Neural-network predictions for materials that may not exist (not calculations):

When TiTcGa (#107) is calculated with ML-r2SCAN and r2SCAN+rVV10, the total (electronic + ionic) dielectric constant is 39.7. When NaErPb2O6 (#9) is calculated with ML-r2SCAN meta-GGA, the total (electronic + ionic) dielectric constant is 16.2. We ran ML-r2SCAN+D4 on NbO(GaO3) (#11) and found that its total (electronic + ionic) dielectric constant is 18.0. We ran ML-r2SCAN meta-GGA on BaSrLaBiO6 (#2) and found that its total (electronic + ionic) dielectric constant is 22.8. When Ta4Bi9O22F3 (#15) is calculated with ML-r2SCAN meta-GGA, the total (electronic + ionic) dielectric constant is 61.5. We ran ML-r2SCAN meta-GGA on Sr3ZnO4 (#167) and found that its total (electronic + ionic) dielectric constant is 15.2. When alpha-Zn3V2O8 is calculated with ML-r2SCAN+rVV10, the total (electronic + ionic) dielectric constant is 13.3. We ran ML-r2SCANh on BaZn2(AsO4)2 (#14) and found that its total (electronic + ionic) dielectric constant is 7.5. We ran ML-r2SCAN and r2SCAN+rVV10 on BaCa4S5 (C2/m) and found that its total (electronic + ionic) dielectric constant is 11.8. We ran ML-r2SCAN and HSE06 on Co2MnS2F2 (#115) and found that its total (electronic + ionic) dielectric constant is 10.7. When elpasolite Cs2KBiF6 is calculated with ML-r2SCAN meta-GGA, the total (electronic + ionic) dielectric constant is 9.7. When Mg7Zn4SnO12 (P3m1) is calculated with ML-r2SCAN, with HSE06's ε∞, the total (electronic + ionic) dielectric constant is 17.9.